Predictions of a model fitted to DFT for possibly hypothetical materials (not simulated directly)

crystal & space group & system & functional & result \\
\hline
Ca2La3Y5Pd3S2 & Cmme & - & ML-r2SCAN+rVV10 & estimated bandgap 0.00 eV \\
Zr6Se2O & C2/m & (310) surface & ML-DFT (r2SCAN) & DFT-r2SCAN adsorption energy of atomic oxygen -3.46 eV \\